Properties predicted by machine learning for real and hypothetical materials (not simulated directly)

1. BaLa2Ni4Zn2 in C2/m: ML-r2SCAN meta-GGA fraction of daylight transmitted by a 10-nm-thick film 25 %